Calculated results with some random noise added

SnO2 (P42/mnm), In migration by the interstitial mechanism, rutile, charge +3 by approximate HSE06 → migration barrier E$_m$ in the [0 0 1] direction 0.46 eV
2H-tungsten disulfide (P6$_3$/mmc, No. 194), (Cl$_{\mathrm{S}}$ + Mo$_{\mathrm{W}}$) complex by approximate HSE06 → E$_{bind}$ for (Cl$_{\mathrm{S}}$-Mo$_{\mathrm{W}}$)$^{+}$ formed from Cl$_{\mathrm{S}}^{+}$ + Mo$_{\mathrm{W}}^{0}$ (positive = bound) 0.15 eV
silicon carbide (F$\bar{4}$3m, No. 216), migration of the Fe interstitial, 3C, q=0, unpaired electrons: 2 by approximate r2SCAN → E$_m$ (3D) 2.64 eV
lanthanum aluminate (R$\bar{3}$c, No. 167), migration of the Co interstitial, rhombohedral, q=0, unpaired electrons: 1 by approximate r2SCAN → E$_m$ (3D) 1.42 eV
α-alumina (R$\bar{3}$c, No. 167), (Si$_{\mathrm{Al}}$ + Zr$_{\mathrm{Al}}$) complex by approximate HSE06 → transition level (0/2−) above E$_v$ 7.15 eV
alpha-tin monoxide, (Ga$_{\mathrm{Sn}}$ + N$_{\mathrm{O}}$) complex by approximate HSE06 → E$_{bind}$ for (Ga$_{\mathrm{Sn}}$-N$_{\mathrm{O}}$)$^{2-}$ formed from Ga$_{\mathrm{Sn}}^{-}$ + N$_{\mathrm{O}}^{-}$ (positive = bound) -0.6 eV
zinc-blende ZnSe (F-43m), Al on Zn's site next to In on Zn's site by approximate HSE06 → E$_{bind}$ for (Al$_{\mathrm{Zn}}$-In$_{\mathrm{Zn}}$)$^{2+}$ formed from Al$_{\mathrm{Zn}}^{+}$ + In$_{\mathrm{Zn}}^{+}$ (positive = bound) -0.63 eV
bixbyite In2O3 (Ia-3), C on O's site next to Hf on In's site by approximate HSE06 (remark: at or just beyond a band edge in HSE06) → acceptor level (0/−) above E$_v$ 2.96 eV
3C-gallium phosphide, (Zn$_{\mathrm{Ga}}$ + V$_{\mathrm{Ga}}$) complex by approximate HSE06 (remark: Zn_Ga–v_Ga can rearrange into a lower defect) → transition level (3−/4−) above E$_v$ 1.38 eV
baddeleyite (zirconia), (Mg$_{\mathrm{Zr}}$ + Nb$_{\mathrm{Zr}}$) complex by approximate HSE06 (remark: the host may rearrange around Mg_Zr–Nb_Zr(+1)) → transition level (+/−) above E$_v$ 0.47 eV
wurtzite gallium nitride (P6$_3$mc, No. 186), (C$_{\mathrm{N}}$ + Si$_{\mathrm{Ga}}$) complex by approximate HSE06 → donor level (+/0) above E$_v$ 0.21 eV
m-hafnium oxide, (S$_{\mathrm{O}}$ + H$_{\mathrm{i}}$) complex by approximate HSE06 (remark: S_O–H_i(+5) may not be converged; a level of S_O–H_i may be missing) → transition level (5+/3+) above E$_v$ 1.24 eV
h-boron nitride, (N$_{\mathrm{B}}$ + V$_{\mathrm{B}}$) complex by approximate HSE06 (remark: v_B can rearrange into a lower defect) → E$_{bind}$ for (N$_{\mathrm{B}}$-V$_{\mathrm{B}}$)$^{2-}$ formed from N$_{\mathrm{B}}^{0}$ + V$_{\mathrm{B}}^{2-}$ (positive = bound) 1.28 eV
ordered Hf$_{0.5}$Zr$_{0.5}$O$_2$ (Pc, No. 7), (Al$_{\mathrm{Hf}}$ + Ga$_{\mathrm{Hf}}$) complex, an ordered alloy by approximate HSE06 (remark: the host may rearrange around Al_Hf–Ga_Hf(0)) → transition level (0/2−) above E$_v$ 1.31 eV
cubic gallium arsenide, (Mg$_{\mathrm{Ga}}$ + H$_{\mathrm{i}}$) complex by approximate HSE06 → transition level (0/2−) above E$_v$ 1.34 eV
alpha-quartz silica (P3$_2$21, No. 154), (Sn$_{\mathrm{Si}}$ + V$_{\mathrm{Si}}$) complex by approximate HSE06 (remark: Sn_Si–v_Si(-2) can rearrange into a lower defect; Sn_Si–v_Si(-2) may not be converged; Sn_Si–v_Si can rearrange into a lower defect; the host may rearrange around v_Si(-2)) → E$_{bind}$ for (Sn$_{\mathrm{Si}}$-V$_{\mathrm{Si}}$)$^{2-}$ formed from Sn$_{\mathrm{Si}}^{0}$ + V$_{\mathrm{Si}}^{2-}$ (positive = bound) 2.26 eV